Please note that all values here are machine-learned estimates of the indicated method's results, not actual calculations or measurements. Some random noise has been added.

Checked the estimated HSE06 binding energy (positive if they attract) (between neutral defects) for the Ru–W complex (Ru_Si–W_i) in diamond cubic Si (Fd-3m) and got 1.2 eV.
Our estimated HSE06 estimate of the interstitial trapping energy for a complex of one vacancy and one S on adjoining lattice sites in elemental silicon with interstitial Au attached (remark: all defects neutral) is about 5.0 eV.
If estimated HSE06 is used for a vacancy with four C on neighbouring lattice sites in Si-I after capturing the Pd_i defect, the resulting interstitial binding energy (relative to the existing neutral cluster and a distant neutral interstitial, positive if bound) is 1.7 eV.
System: Si-site C complexed with Ge-site P in zinc-blende Si0.5Ge0.5 (ordered alloy phase); functional: estimated HSE06; complex binding energy for neutral defects (energy cost of separating the pair): about 0.30 eV.
Checked the estimated HSE06 association energy (neutral pair from neutral constituents, energy cost of separating the pair) for Te on Si's site next to interstitial Cu in diamond cubic Si (Fd-3m) and got 0.3 eV.
Checked the estimated HSE06 capture energy (drop in energy on adding one neutral interstitial to the neutral cluster) for the Sc interstitial bound to the vacancy-dopant cluster BV in diamond cubic Si (Fd-3m) and got 4.2 eV.
For a system consisting of a S–Cu defect pair (S_{Si}–Cu_{i}) in zinc blende Si0.5Ge0.5 (long-range-ordered alloy), the estimated HSE06 binding energy (positive if they attract) (between neutral defects) is 0.8 eV.
Result for a single Ni interstitial added to a single Ga4V defect in Si-I, estimated HSE06 level, attachment energy (one extra neutral interstitial joining a neutral cluster, positive if bound): about 1.6 eV.
This section concerns a complex of one vacancy and one Al and one P on adjoining lattice sites in Si (remark: all defects neutral), whose overall binding energy in estimated HSE06 is about 3.6 eV.
With the estimated HSE06 functional, the binding energy (positive if they attract) (between neutral defects) for Ga on Ge's site next to S on Ge's site in zinc-blende SiGe (F-43m, an ordered alloy) works out to 1.0 eV.
Density functional theory with estimated HSE06 puts the binding energy (positive if they attract) (between neutral defects) for Al on Si's site next to interstitial vanadium in zinc-blende SiGe (F-43m, an ordered alloy) at about 1.2 eV.
For reference, the estimated HSE06 incremental binding energy (separate cluster and interstitial minus the combined complex, all neutral) for the vacancy-dopant cluster Ga3V in diamond-cubic Ge (Fd-3m) after capturing one Ru atom in an interstitial position is 3.11 eV.
With the estimated HSE06 functional, the association energy for neutral pair from neutral constituents (positive = bound) for a F interstitial next to a Ru interstitial in diamond cubic Si (Fd-3m) works out to 0.66 eV.
If you need the binding energy (positive if they attract) (between neutral defects) for Be on Si's site next to interstitial W in zinc-blende SiGe (F-43m, an ordered alloy), estimated HSE06 gives 2.05 eV.
The value we adopt for the estimated HSE06 complex binding energy for neutral pair from neutral constituents (isolated defects minus complex) of the Cr-Ru pair (Cr_Ge–Ruᵢ) in Ge (germanium) is about 2.08 eV.
Note on the Nbᵢ-Ptᵢ complex in zincblende Si₀.₅Ge₀.₅ (ordered alloy): pair binding energy (neutral pair from neutral constituents, energy cost of separating the pair) with estimated HSE06 is 1.1 eV.
